* Pd2SrMoO6 (space group Fm-3m): ML-DFT (r2SCAN) effective hole mass 1.36 mₑ
* CaV2O6 (space group Ima2): ML-hybrid DFT (HSE06) high-frequency dielectric constant 4.57
* ThCu2Sn (space group P63/mmc): ML-DFT (r2SCAN) predicted band gap 0.00 eV
* VRuB4 (space group Pmmn), (001) surface: ML-DFT (r2SCAN) surface energy 2.84 J/m^2
* Mn5Sn8Ge12Se25 (space group P-4), (102) surface, from the bulk band edges: ML-hybrid DFT (HSE06) VBM depth below vacuum 5.11 eV
* Sr2CuF6 (space group I4/mmm): ML-DFT (r2SCAN) electron band mass 2.75 mₑ
* ordered ThTa0.5Nb0.5C2 (space group R-3m): ML-DFT (r2SCAN) incompressibility 214 GPa
* HfGa3/H-terminated diamond (110) interface: ML-r2SCAN with HSE06 band edges (remark: this method failed a lab check) n-type barrier height 4.91 eV